Estimates, from a fitted model

Each compound, then its ML-estimated band gap [electron-volts]
CsNdGeSe4 is 2.33
Cs0.1Rb0.9KS is 2.97
RbTe6P is 1.26
Sr2As7HO14 is 3.97
ScAlTe3 is 1.06
CuSbPbS2.37Se0.63 is 1.12
Mg2GaAgS4 is 3.23
AlSb2O15C5Br4 is 3.23
Zn0.02Ca0.98Se is 4.13
Ba5Ga4Te4S7 is 2.18
Ti0.66Ta0.34O2 is 1.10
K2ZnC4O8 is 4.17
ordered SrZn2Te0.5Se2S0.5 is 2.33
CuInS0.58Se1.42 is 1.10
GeH4FeBr3 is 3.02
Ir1.8Cr0.2Sn3Se3 is 0.42